| Formula | Space group | Method | Remark | Result |
|---|---|---|---|---|
| PtY/a-SiO$_2$ stack | - | ML-DFT (r2SCAN) | a learned potential made the glass | unrelaxed work of separation 1.79 J/m² |
| AgAl$_2$O$_8$Si$_2$Tl | R3 | ML-DFT (r2SCAN) | - | shear modulus 27.8 GPa |
| Mg3AgSn3Bi2 | P-62m | ML-r2SCAN+rVV10 | - | estimated band gap 0.00 eV |
| ordered Mg$_{0.25}$Cd$_{0.75}$S | I-42m | ML-r2SCAN+rVV10 | - | hole mass 1.09 m_e |